Note: every value here is a machine-learned estimate of the named method's result; none was calculated or measured. Some random noise has been added.

The predicted binding energy (positive if they attract) (between neutral defects) for the complex formed by a B dopant on a Ge site and a Mn dopant on a Ge site (B_Ge–Mn_Ge) in zinc-blende Si₀.₅Ge₀.₅ (ordered alloy phase), using ML-predicted HSE06, is about 0.4 eV.
Based on ML-predicted HSE06, the attachment energy (one extra neutral interstitial joining a neutral cluster, positive if bound) for diamond-cubic germanium (No. 227) containing the hydrogen interstitial attached to a monovacancy with three P substituted in its first shell is estimated at 2.1 eV.
ML-predicted HSE06 puts the association energy for neutral pair from neutral constituents (positive means attraction) for the S-Al pair (S<sub>i</sub>–Al<sub>i</sub>) in zinc-blende Si<sub>0.5</sub>Ge<sub>0.5</sub> (compositionally ordered alloy) at 1.2 eV.
The short answer is that the ML-predicted HSE06 trap binding energy (last interstitial only, all species neutral, positive if trapped) for the defect in Si (silicon) made by adding an interstitial hydrogen atom to a vacancy decorated with three Bi on adjacent substitutional sites is 2.48 eV.
Question: For P on Ge's site next to Sr on Ge's site in zinc-blende SiGe (F-43m, an ordered alloy), what is the binding energy of the complex (isolated defects minus complex) for neutral pair from neutral constituents in ML-predicted HSE06? Answer: 1.5 eV.
Density functional theory with ML-predicted HSE06 puts the interstitial-to-cluster binding energy for the complex formed when interstitial tantalum joins a dopant-vacancy complex of composition Sn4V in diamond-cubic germanium (remark: all defects neutral) at about 2.29 eV.
The ML-predicted HSE06 functional places the stepwise interstitial binding energy for the complex formed when an interstitial tungsten atom joins the vacancy-dopant cluster Sn2V in Si (remark: all defects neutral) at about 2.5 eV.
The ML-predicted HSE06 number for the pair binding energy for neutral pair from neutral constituents (energy released on pairing) of a defect pair of a Ca substitutional on Si and a Fe substitutional on Si in zincblende Si0.5Ge0.5 (ordered mixed crystal) is 0.7 eV.
Within the ML-predicted HSE06 approximation, the binding energy (positive if they attract) (between neutral defects) for Ti_{Ge}-N_{Ge} in α-germanium takes the value about 2.4 eV.
Within the ML-predicted HSE06 approximation, the complex binding energy (energy cost of separating the pair) for neutral defects for a nearest-neighbor Ca(Ge)–Zr(Ge) pair in α-germanium takes the value 2.26 eV.
With exchange and correlation described by ML-predicted HSE06, the binding energy (positive if they attract) (between neutral defects) for sodium in an interstitial position neighboring substitutional hafnium in diamond cubic elemental silicon (Fd-3m, No. 227) is 0.89 eV.
Method: ML-predicted HSE06; property: pair binding energy for neutral pair from neutral constituents (> 0 is attractive); structure: a defect pair of vanadium replacing Si and S replacing Ge in zinc-blende Si0.5Ge0.5 (long-range-ordered alloy); value: 1.9 eV.
If ML-predicted HSE06 is used for a nearest-neighbor O$_\text{i}$–F$_\text{Ge}$ pair in zinc-blende SiGe (alloy in an ordered configuration), the resulting complex binding energy (energy released on pairing) for neutral defects is about 2.6 eV.
The table lists the ML-predicted HSE06 complex binding energy (neutral defects, energy cost of separating the pair) for O at an interstitial site adjacent to Ag at the Si position (O_i–Ag_Si) in zinc-blende Si0.5Ge0.5 (F-43m, #216, compositionally ordered alloy) as about 0.29 eV.
